Surrogate-model predictions

zinc-blende GaAs [F-43m], diffusion of the P_As-V_As complex, -3 charge state
functional: estimated r²SCAN
migration barrier: 2.76 eV